Surrogate-model predictions

With ML-predicted r2SCAN+rVV10, we obtain for a film of hexagonal Ti3SiC2(0001) on cubic Nb3Ge(100) a work of separation of 4.8 J/m².
Calculations on a film of cubic V(100) on orthorhombic Bi2GeO5(100) with ML-predicted r2SCAN+rVV10 (remark: this method failed a lab check: work of separation) yield a work of separation of 4.11 J/m².
Calculations on a film of rhombohedral Sb2Te3(0001) on trigonal GeO2(10-10) with ML-predicted r2SCAN+rVV10 yield a work of separation of 0.56 J/m².
With ML-predicted r2SCAN+rVV10, we obtain for C2/c Cu6Sn5(100) on Pnma Co2Si(001) a work of separation of 2.79 J/m².
Calculations on P6322 Ni3N(0001) on Fm-3m Ni(100) with ML-predicted r2SCAN+rVV10 yield a work of separation of 4.47 J/m².
With ML-predicted r2SCAN+rVV10, we obtain for a film of cubic ScPd3(110) on tetragonal In(101) a work of separation of 2.99 J/m².
With ML-predicted r2SCAN+rVV10, we obtain for Pnma CaMnO3(010) on Pnma SrGd2O4(001) a work of separation of 1.63 J/m².
Calculations on a film of tetragonal WSi2(110) on tetragonal CuAu(110) with ML-predicted r2SCAN+rVV10 yield a work of separation of 3.06 J/m².
Calculations on a film of orthorhombic Sr2Ge(001) on hexagonal GaN(10-10) with ML-predicted r2SCAN+rVV10 yield a work of separation of 1.47 J/m².
With ML-predicted r2SCAN+rVV10, we obtain for a film of trigonal V6C5(0001) on rhombohedral InF3(0001) (remark: this method failed a lab check: work of separation) a work of separation of 1.51 J/m².
With ML-predicted r2SCAN+rVV10, we obtain for a film of cubic NdPt2(100) on cubic Cs2TeBr6(100) (remark: this method failed a lab check: work of separation) a work of separation of 1.07 J/m².
Calculations on Al3Sc(111) in contact with Ti-ended Ti2AlN(0001) with ML-predicted r2SCAN+rVV10 (remark: this method has passed no lab check, and failed one on pairs that react) yield a work of separation of 3.82 J/m².
Calculations on a film of tetragonal SeO2(100) on tetragonal LuPO4(110) with ML-predicted r2SCAN+rVV10 yield a work of separation of 0.63 J/m².
Calculations on a film of trigonal ZrTe2(0001) on orthorhombic NiGe(101) with ML-predicted r2SCAN+rVV10 yield a work of separation of 1.01 J/m².
Calculations on a film of rhombohedral CaPdF6(10-11) on rhombohedral InF3(10-11) with ML-predicted r2SCAN+rVV10 yield a work of separation of 0.85 J/m².
With ML-predicted r2SCAN+rVV10, we obtain for a film of triclinic Nb2Se9(001) on cubic K2Te(110) a work of separation of 0.35 J/m².